Estimates, from a fitted model

# ML-estimated bandgap [electronvolts]; ML-estimated static dielectric constant; ML-estimated shear modulus [GPa]; ML-estimated formation energy [eV atom⁻¹]
CdH₆CS₆ 3.55 6.3 5.8 -0.24
Br6K2Pd 1.60 8 6.7 -1.12
LaCa₇B₃O₉F₈ 6.76 11 38 -3.67
Hg₃Bi₂S₂Br₈ 2.76 22 9 -0.63
CuTb₄Li₆O₁₀ 2.48 16 65 -2.85
Cu1.71Ag0.29ZnSnSe4 1.00 12 24 -0.48
HgBr₀.₂I₀.₈ 2.26 16 7.0 -0.34
Hg₀.₉₆Ti₀.₀₄TeI 1.69 21 9 -0.25